compound & space group & system & functional & remark & result \\
\hline
Ti$_{2}$Ir$_{2}$BiSb & Pm, no. 6 & Sb monovacancy, Δμ at the growth limit of lowest defect ΔH$_{f}$ & ML-r2SCAN with HSE06 band edges & further charges may be stable & formation energy with Fermi level in mid gap 3.94 eV \\
SrP$_{3}$ & C2/m, no. 12 & N on the P site, Δμ at the growth limit of lowest defect ΔH$_{f}$ & ML-r2SCAN+rVV10 with HSE06 band edges & further charges may be stable & formation energy with Fermi level in mid gap 1.48 eV \\
Cs2Ba2Ca3H8S2 & I4/mmm & N on S's site, in the growth that favours it most & ML-r2SCAN+rVV10 with HSE06 band edges & further charges may be stable & formation energy with Fermi level in mid gap 2.28 eV \\
NASICON NaZr$_{2}$(PO$_{4}$)$_{3}$ & - & antisite Zr on the Na sublattice, Δμ at the growth limit of lowest defect ΔH$_{f}$ & ML-r2SCAN with HSE06 band edges & further charges may be stable & formation energy with Fermi level in mid gap 2.11 eV \\
YCuTeS & P21/c & Sb on Te's site, in the growth that favours it most & ML-r2SCAN with HSE06 band edges & further charges may be stable & formation energy with Fermi level in mid gap 0.98 eV \\
Ba$_{4}$MgSi$_{2}$N$_{6}$ & Fddd, no. 70 & Li interstitial, Δμ at the growth limit of lowest defect ΔH$_{f}$ & ML-r2SCAN with HSE06 band edges & further charges may be stable & formation energy with Fermi level in mid gap 0.77 eV \\
Cs$_{2}$Te & I$\bar{4}$2d, no. 122 & O on the Te site, Δμ at the growth limit of lowest defect ΔH$_{f}$ & ML-r2SCAN with HSE06 band edges & further charges may be stable & formation energy with Fermi level in mid gap 1.04 eV \\
Li$_{2}$MnSiS$_{4}$ & Cmme, no. 67 & C on the Mn site, Δμ at the growth limit of lowest defect ΔH$_{f}$ & ML-r2SCAN with HSE06 band edges & further charges may be stable & formation energy with Fermi level in mid gap 2.85 eV \\
Ge$_{4}$Se$_{3}$S & P$\bar{1}$, no. 2 & Sb on the Ge site, Δμ at the growth limit of lowest defect ΔH$_{f}$ & ML-r2SCAN+rVV10 with HSE06 band edges & further charges may be stable & formation energy with Fermi level in mid gap 0.74 eV \\
Cu2InAlS4 & I-42m & Cr on S's site, in the growth that favours it most & ML-r2SCAN with HSE06 band edges & further charges may be stable & formation energy with Fermi level in mid gap 2.35 eV \\
SrLaGa3O7 & Cmm2 & Pm on Ga's site, in the growth that favours it most & ML-r2SCAN with HSE06 band edges & further charges may be stable & formation energy with Fermi level in mid gap 1.49 eV \\
La$_{3}$YS$_{6}$ & R$\bar{3}$, no. 148 & La monovacancy, Δμ at the growth limit of lowest defect ΔH$_{f}$ & ML-r2SCAN with HSE06 band edges & further charges may be stable & formation energy with Fermi level in mid gap 2.21 eV \\
YBi$_{2}$WBrO$_{7}$ & P$\bar{1}$, no. 2 & vanadium on the W site, Δμ at the growth limit of lowest defect ΔH$_{f}$ & ML-r2SCAN with HSE06 band edges & further charges may be stable & formation energy with Fermi level in mid gap 0.78 eV \\
ScGa$_{7}$P$_{8}$ & F$\bar{4}$3m, no. 216 & Cr on the Ga site, Δμ at the growth limit of lowest defect ΔH$_{f}$ & ML-r2SCAN with HSE06 band edges & further charges may be stable & formation energy with Fermi level in mid gap 1.32 eV \\
GdTaO$_{4}$ & Pnna, no. 52 & antisite Ta on the Gd sublattice, Δμ at the growth limit of lowest defect ΔH$_{f}$ & ML-r2SCAN with HSE06 band edges & further charges may be stable & formation energy with Fermi level in mid gap -1.44 eV \\
ScAl$_{3}$N$_{4}$ & Amm2, no. 38 & Si on the Al site & an ML model of the study of a defect (r2SCAN, against HSE06's band edges) & further charges may be stable & defect's formation energy in mid-gap, under the growth that favours it -0.92 eV \\